Machine-learning estimates, not calculations

## 4H-SiC (P63mc), Al substituting for Si and the Ni interstitial on neighbouring sites
ML-predicted HSE06 results
energy released by the reaction Al_Si(-1) + Ni_i(0) → Al_Si–Ni_i(-1): 0.26 eV

## polar orthorhombic HfO2, K at a site normally held by Hf paired with Si substituting for Hf at nearest-neighbour distance
surrogate HSE06 results
binding energy evaluated at the conduction band's bottom: -0.9 eV